These calculated values have been blurred a little, so none is exact

The Zr-on-Hf substitution immediately neighbouring a single C atom replacing O in monoclinic HfO2 was studied in approximate HSE06 (remark: C_O–Zr_Hf(+6) has rearranged away from the named sites; C_O–Zr_Hf(+6) may not be converged; the host may rearrange around C_O(+6); C_O(+6) may not be converged), where its charge-conserving binding energy for C_O(+6) + Zr_Hf(0) → C_O–Zr_Hf(+6) equals 0.53 eV.